At the ML-r2SCAN+U level, monoclinic Ra₇Mn₄O₁₅ [P2₁/c, no. 14] shows an estimated band gap of 2.06 eV.
At the ML-r²SCAN level, the (102) surface of Mg12InSn3 [P4/mmm] shows a surface formation energy of 0.66 J/m^2.
At the ML-r²SCAN level, Ba2Ca8Ge14WO41 [P-1] shows a static dielectric constant ε_0 of 12.2.
According to an ML model of a learned potential, melt-quenched amorphous Te₀.₈₁Si₀.₁As₀.₀₉ has a density (d) of 5.30 g cm⁻³.
According to ML-r2SCAN+rVV10, monoclinic BiGaSe₃ [P2₁/m, no. 11] has an average electron effective mass of 0.29 mₑ.
At the ML-r²SCAN level, tetragonal ThAsPO₇(100) [I4̄, no. 82] shows an IP of 7.94 eV.
According to ML-r2SCAN+rVV10, cubic SiGeTe(100) [P2₁3, no. 198] has a vacuum work function of 4.51 eV.
At the ML-r2SCANh level, cubic Cu₃VS₄ [P4̄3m, no. 215] shows a static dielectric constant ε_0 of 6.50.
According to ML-r²SCAN, a-Fe₀.₄₅Ni₀.₄B₀.₁₁Nb₀.₀₄ (remark: a learned potential made the glass; the modulus is about 15% above a fully relaxed glass's) has a modulus of elasticity of 143 GPa.
According to ML-r2SCAN+rVV10, Au(111) on top of Y₂SiO₅(1̄11) (remark: this method failed a lab check) has a separation work of 0.81 J/m^2.
According to ML-r2SCAN with hybrid band edges, amorphous Sc0.7Al0.3O1.09N0.27 on GaN (remark: a learned potential made the glass; this method failed a lab check) has a conduction band offset (insulator relative to the semiconductor) of 1.56 eV.
At the ML-r²SCAN level, orthorhombic Y₅AlGaRh [Pbam, no. 55] shows an ω_p of 1.92 eV.
At the ML-r²SCAN level, AlGaAs₂(110) contacted by TaRh₃ shows an interfacial energy of 0.67 J/m^2.
At the ML-HSE06 level, the point defect La_{Ca} in orthorhombic Ba₂CaBi₂ [Cmc2₁, no. 36] (remark: further charges may be stable) shows a transition level ε(+1/0) measured from the VBM of 1.36 eV.
At the ML-r²SCAN level, the (001) surface of C12H15NO [P21] shows an IP of 5.07 eV.
At the ML-r²SCAN level, Ti and Sn on each other's sites in Pb4SnTi3O12 [I4mm] (charge: 0) shows a formation energy of a pair of neighbouring anti-site defects of -0.08 eV.
According to ML-HSE06, orthorhombic BaRa₃Sc₄O₁₀ [Imma, no. 74] has an electronic part of the relative permittivity (ε_el) of 3.95.
According to ML-r2SCAN+rVV10, amorphous Bi51La38Co11 oxynitride with 35% N (remark: a learned potential made the glass) has a modulus of elasticity of 53 GPa.
According to ML-r2SCAN+U, monoclinic YZnO₂ [C2/c, no. 15] has a formation energy per atom of -2.74 eV per atom.
According to ML-r²SCAN, YCoPb3O7 [P-1] has a shear modulus μ of 37.3 GPa.
According to ML-r2SCAN with HSE06 band edges, the point defect Moᵢ in orthorhombic HgTiMoO₆ [Pbcn, no. 60] (remark: further charges may be stable) has an acceptor ionization energy (0/-1) of 2.96 eV.
At the ML-r2SCAN+rVV10 level, melt-quenched amorphous Al₀.₄₄Mg₀.₂₁Si₀.₂₁Zn₀.₁₄O₁.₄₃ (remark: a learned potential made the glass) shows a ΔE_f of -2.92 eV per atom.
According to ML-r2SCAN+rVV10, triclinic Ca₄CeY₃Ag₄Se₁₂ [P1̄, no. 2] (remark: without LO-TO splitting) has a highest phonon wavenumber at q = 0 (without LO–TO splitting) of 221 cm^-1.
At the ML-r2SCAN+rVV10 with HSE06 band edges level, a MgGeAs₂(100) (I4̄2d)/ZrS₃(001) (P2₁/m) heterostructure shows a valence band offset of the film with respect to the substrate of 1.27 eV.
At the ML-r2SCAN+U level, LuMoSe4 [C2/c] (at 300 K) shows a lattice contribution to thermal conductivity in the isotopically pure limit of 2.32 W/(m·K).
According to ML-r2SCAN+rVV10 with HSE06 band edges, I-42d MgGeAs2(001) on P-4m2 Si3Ge(112) [diamond structure (110)] has a valence band offset of the film with respect to the substrate of -0.28 eV.
According to ML-r²SCAN, tetragonal Ti₂VIn₂ [P4/mbm, no. 127] has an estimated band gap of 0.00 eV.
At the ML-HSE06 level, tetragonal CdMnCo(PO₄)₂ [P4̄2m, no. 111] shows an estimated band gap of 3.90 eV.
According to ML-r²SCAN, melt-quenched amorphous lanthanum aluminum oxynitride (La₀.₅₃Al₀.₄₇O₁.₁₁N₀.₂₆) (remark: a learned potential made the glass) has a static dielectric constant ε_0 of 19.2.
According to ML-r²SCAN, orthorhombic Sr₂CoRh₂(012) [Immm, no. 71] has a vacuum work function of 2.77 eV.
According to ML-r²SCAN, Ti2InC [R3m] has a shear modulus μ of 104 GPa.
At the ML-HSE06 level, triclinic Bi₂S₆O₂₁(101̄) [P1̄, no. 2] (from the bulk band edges) shows an IP of 9.72 eV.